| crystal | symmetry | case | method | surface energy γ [J m-2] |
|---|---|---|---|---|
| Eu4Cs4SbAs3S12 (30-2) | P-1 | - | ML-r2SCAN meta-GGA | 0.3 |
| Cu4Pt5Co (102) | P4/mmm | - | ML-r2SCAN meta-GGA | 1.8 |
| Bi8Ba8Se3S21 (210) | P222_1 | - | ML-r²SCAN+rVV10 | 0.6 |
| Al3MgPu4 (01-15) | R-3m | - | ML-r2SCAN meta-GGA | 1.1 |
| IrAl3Sc2 (0001) | R-3m | - | ML-r2SCAN meta-GGA | 1.7 |
| Lu12Zr11PO41Nb | P1 | (100) surface | ML-r2SCAN meta-GGA | 1.3 |
| LaRu3Si2 | P6/mmm | (20-21) surface | ML-r2SCAN meta-GGA | 1.8 |
| V2O | C2/m | (201) surface | ML-r2SCAN meta-GGA | 1.9 |